Wherever a method is named below, the value is a machine-learned estimate of what it would give, not a calculation or measurement. Some random noise has been added.

We consider Zn on Ga's site next to interstitial Pt in β-Ga2O3 (C2/m), for which the estimated hybrid DFT (HSE06) Eb (positive means attraction) for neutral defects is about 3.2 eV.
In the case of a single Ti interstitial held at a vacant site bordered by one In in substitutional positions in α-Ge, the trap binding energy (last interstitial only, all species neutral, positive if trapped) from estimated hybrid DFT (HSE06) is 2.3 eV.
The estimated hybrid DFT (HSE06) number for the binding energy (positive if they attract) (between neutral defects) of vanadium at an interstitial site paired with W at an interstitial site in anatase TiO2 is 0.17 eV.
As for the vanadium interstitial at the junction of Nb3Ge and SiGe (110) (remark: an idealized interface), the interfacial segregation energy with estimated DFT (r2SCAN) comes out at -1.9 eV.
In estimated DFT (r2SCAN), the dopant segregation energy (best interface site relative to the semiconductor interior, negative if the interface is preferred) associated with Au (fcc) on Si (110) with a substitutional As atom at the interface (remark: an idealized interface) is -0.9 eV.
For Li at an interstitial site located at the Si (110)/Os boundary (remark: an idealized interface), the segregation energy per dopant atom at the estimated DFT (r2SCAN) level of theory is -0.77 eV.
Result for an extra W atom between lattice sites at the interface of Ir on Si (111) (remark: an idealized interface), estimated DFT (r2SCAN) level, energy of segregation (dopant at the optimal interface site minus dopant in the semiconductor): about -2.4 eV.
System: interstitial Cr at the SiGe (100) face beneath a layer of LaGe (remark: an idealized interface); functional: estimated DFT (r2SCAN); segregation energy per dopant atom: -2.0 eV.
Estimated hybrid DFT (HSE06) | a defect pair of a substitutional sulfur atom and a zirconium interstitial defect in diamond-cubic germanium | Eb (neutral defects, > 0 is attractive) | about 1.8 eV
This section concerns the zinc interstitial next to a substitutional indium atom (Zn_i–In_Si) in silicon-I, whose E_bind for neutral pair from neutral constituents (isolated defects minus complex) in estimated hybrid DFT (HSE06) is 1.6 eV.
